YPaVMoC$_3$ (space group Cmcm, orthorhombic) | ML-r2SCAN meta-GGA | mean linear CTE at 300 K 6 10⁻⁶/K
CsCu$_5$S$_3$ (space group Pmma, orthorhombic) | ML-r2SCAN+rVV10 | mean linear CTE at 300 K 21 10⁻⁶/K
Y5IrBi2 (space group Pnma, orthorhombic) | ML-r2SCAN, quasi-harmonic to first order | α$_V$/3 at 300 K (r2SCAN) 11 10⁻⁶/K
strontium aluminate (space group Fd-3m, cubic) | ML-r2SCAN, quasi-harmonic to first order | α$_V$/3 at 300 K (r2SCAN) 9 10⁻⁶/K
Cr5Al2C3 (space group P63/mmc) | ML-r2SCAN, quasi-harmonic to first order | α$_V$/3 at 300 K (r2SCAN) 9 10⁻⁶/K
calcium zirconate (space group Pnma, orthorhombic) | ML-r2SCAN meta-GGA | mean linear CTE at 300 K 8 10⁻⁶/K
TiAl$_4$GaB$_7$ (space group P4mm, tetragonal) | ML-r2SCAN, quasi-harmonic to first order | α$_V$/3 at 300 K (r2SCAN) 10 10⁻⁶/K
Lu$_6$WO$_{12}$ (space group R-3, rhombohedral) | ML-r2SCAN, quasi-harmonic to first order | α$_V$/3 at 300 K (r2SCAN) 8 10⁻⁶/K
double perovskite calcium magnesium tungstate | ML-r2SCAN+U | mean linear CTE at 300 K 9 10⁻⁶/K
LuScSe$_3$ (space group R-3, rhombohedral) | ML-r2SCAN, quasi-harmonic to first order | α$_V$/3 at 300 K (r2SCAN) 10 10⁻⁶/K
Ti$_3$Al$_2$V$_4$In$_2$C$_4$ (space group R-3m, rhombohedral) | ML-r2SCAN, quasi-harmonic to first order | α$_V$/3 at 300 K (r2SCAN) 8 10⁻⁶/K
monoclinic lanthanum phosphate | ML-r2SCAN meta-GGA | mean linear CTE at 300 K 8 10⁻⁶/K
Pt2Ga2O7 (space group C2) | ML-r2SCAN, quasi-harmonic to first order | α$_V$/3 at 300 K (r2SCAN) 5 10⁻⁶/K
Be$_2$GeSiP$_4$ (space group I-4, tetragonal) | ML-r2SCAN, quasi-harmonic to first order | α$_V$/3 at 300 K (r2SCAN) 5 10⁻⁶/K
La$_2$Co$_3$Ge (space group R-3m, rhombohedral) | ML-r2SCAN, quasi-harmonic to first order | α$_V$/3 at 300 K (r2SCAN) 17 10⁻⁶/K
HfSc$_2$N (space group Cmmm, orthorhombic) | ML-r2SCAN meta-GGA | mean linear CTE at 300 K 7 10⁻⁶/K
Ni$_2$HfO$_4$ (space group Fd-3m, cubic) | ML-r2SCAN+U | mean linear CTE at 300 K 5 10⁻⁶/K
YbFeCoAl (space group F-43m, cubic) | ML-r2SCAN, quasi-harmonic to first order | α$_V$/3 at 300 K (r2SCAN) 16 10⁻⁶/K
Cr$_3$OsO$_6$F$_2$ (space group P2$_1$2$_1$2, orthorhombic) | ML-r2SCAN meta-GGA | mean linear CTE at 300 K 5 10⁻⁶/K
Nb$_4$BTe$_5$ (space group C2/m, monoclinic) | ML-r2SCAN+rVV10, quasi-harmonic to first order | α$_V$/3 at 300 K (r2SCAN) 10 10⁻⁶/K
K2SiS4 (space group P21) | ML-r2SCAN, quasi-harmonic to first order | α$_V$/3 at 300 K (r2SCAN) 30 10⁻⁶/K
C$_{12}$H$_6$N$_4$ (space group C2/c, monoclinic) | ML-r2SCAN, quasi-harmonic to first order | α$_V$/3 at 300 K (r2SCAN) 21 10⁻⁶/K
Ca$_2$CoSi (space group Fmm2, orthorhombic) | ML-r2SCAN meta-GGA | mean linear CTE at 300 K 14 10⁻⁶/K
YAs$_3$O$_9$ (space group Cc, monoclinic) | ML-r2SCAN, quasi-harmonic to first order | α$_V$/3 at 300 K (r2SCAN) 6 10⁻⁶/K